Learned estimates of DFT results for known or invented materials

## HfTaSnC in P$\bar{3}$m1
ML-r²SCAN results
compression modulus: 164 GPa

## ThAl$_4$ in I4/mmm
ML-r²SCAN results
compression modulus: 88 GPa

## Ba$_2$YbHo$_3$Pt$_2$O$_{10}$ in P1
ML-r²SCAN results
compression modulus: 139 GPa

## K$_6$Ca$_2$Pu$_6$Sb$_2$S$_{17}$ in Immm
ML-r2SCAN+rVV10 results
compression modulus: 45 GPa

## Zr$_5$CuSn$_3$ in P6$_3$/mcm
ML-r²SCAN results
compression modulus: 117 GPa

## Ho$_6$Zn$_3$Ga$_8$Pt$_{21}$ in C2/m
ML-r²SCAN results
compression modulus: 167 GPa

## Mn$_4$Co$_8$GeAl$_3$ in R$\bar{3}$m
ML-r²SCAN results
compression modulus: 201 GPa

## GdAu$_3$O$_6$ in P6$_3$/mmc
ML-r2SCAN+U results
compression modulus: 99 GPa

## Ni$_2$PdAs$_6$ in P$\bar{3}$1m
ML-r2SCAN+rVV10 results
compression modulus: 127 GPa

## Li6Mn2Ni24SN2O22 in P21
ML-r²SCAN results
compression modulus: 168 GPa

## DyNi2B2 (dysprosium nickel boride) in C2/c
ML-r²SCAN results
compression modulus: 175 GPa

## Co$_{32}$Ni$_{15}$Be in Cm
ML-r²SCAN results
compression modulus: 219 GPa

## AlSiAsS in P3m1
ML-r2SCAN+rVV10 results
compression modulus: 35 GPa

## Nb6AlO12 in P-1
ML-r²SCAN results
compression modulus: 179 GPa

## Ba3NiSi2O9 in P-3m1
ML-r2SCAN+U results
compression modulus: 148 GPa

## Mg$_2$Be$_3$ZnS$_6$ in P4
ML-r²SCAN results
compression modulus: 77 GPa

## BaSr$_3$Ac$_2$Sb$_2$O$_{12}$ in R$\bar{3}$
ML-r²SCAN results
compression modulus: 116 GPa

## Zn$_2$SnGeSb$_4$ in I$\bar{4}$
ML-r²SCAN results
compression modulus: 50 GPa

## TaTiAl2Ni3Ge2 in Cmce
ML-GGA-PBEsol results
compression modulus: 166 GPa

## CoZnPF in I4/mmm
ML-r2SCAN+rVV10 results
compression modulus: 91 GPa

## BaScPdAu in F$\bar{4}$3m
ML-r²SCAN results
compression modulus: 61 GPa

## Ca$_6$Mg$_2$Co$_3$PdRh$_6$ in Amm2
ML-r²SCAN results
compression modulus: 83 GPa

## Li28YMg3N4 in Fm-3m
ML-r2SCAN+rVV10 results
compression modulus: 20 GPa

## Ca$_3$AuRu$_2$ in Cmmm
ML-r²SCAN results
compression modulus: 65 GPa